orthorhombic La2 O5 Pb1 (space group No. 62)
functional: ML-GW (G0W0@r2SCAN)
estimated VBM–CBM gap: 3.16 eV

Ac9Sc2BiS18 (space group R-3)
functional: ML-G0W0 with spin-orbit coupling
estimated VBM–CBM gap: 3.47 eV

rhombohedral O9 Pu2 Ru1 Sr4 (space group No. 148)
functional: ML-HSE06
estimated VBM–CBM gap: 1.66 eV

Ag3NbO4 (space group P-43n)
functional: ML-DD-r2SCANH with spin-orbit coupling
estimated VBM–CBM gap: 2.64 eV